Task: estimate the ML-r²SCAN result for dilute-limit Te incorporation in Ag (silver).
Answer: enthalpy of solution from the pure element 0.3 eV

Q: What does ML-r²SCAN give for CsTlHf2O6 [C2/c]?
A: The CBM effective mass is 0.8 m₀.

Task: estimate the ML-r²SCAN result for orthorhombic Fe6MoGe [Pnma].
Answer: enthalpy of formation 0.0 eV per atom

Q: What does ML-HSE06 give for a (110)-oriented surface of orthorhombic TaAlMg2N4 [Pmn21] (from the bulk band edges)?
A: The E_vac − E_VBM is 5.4 eV.